Estimated by a model fitted to DFT

ZrHfO4 (space group Pc), complex of Hf-site Be and O-site C, compositionally ordered alloy / surrogate HSE06 hybrid DFT / binding energy (positive if they attract) (Be_Hf(-2) + C_O(+2) → Be_Hf–C_O(0)): 2.63 eV
baddeleyite (ZrO2), complex of Zr-site Re and Zr-site Y / estimated HSE06 hybrid DFT / binding energy (positive if they attract) (between neutral defects): 3.52 eV
bixbyite In2O3 (space group Ia-3), complex of In-site Ca and a K interstitial / surrogate HSE06 hybrid DFT / binding energy (positive if they attract) (Ca_In(0) + K_i(+1) → Ca_In–K_i(+1)): 0.33 eV
monoclinic HfO2 (space group P21/c), Al on Hf's site next to Lu on Hf's site / ML-HSE06 hybrid DFT / binding energy (positive if they attract) (Fermi level at the conduction band's bottom): -0.01 eV
diamond-cubic Ge (space group Fd-3m), Pd on Ge's site next to Si on Ge's site / surrogate HSE06 hybrid DFT / binding energy (positive if they attract) (Fermi level at the valence band's top): 0.01 eV
diamond cubic Si (space group Fd-3m), interstitial C next to interstitial Si / estimated HSE06 hybrid DFT / binding energy (positive if they attract) (C_i(0) + Si_i(0) → C_i–Si_i(0)): 3.27 eV
wurtzite AlN (space group P63mc), complex of Al-site Sc and Al-site Y / surrogate HSE06 hybrid DFT / binding energy (positive if they attract) (between neutral defects): -0.06 eV
hafnon (HfSiO4), complex of Hf-site Mn and O-site S / ML-predicted HSE06 hybrid DFT / binding energy (positive if they attract) (Mn_Hf(+1) + S_O(+4) → Mn_Hf–S_O(+5)): -0.11 eV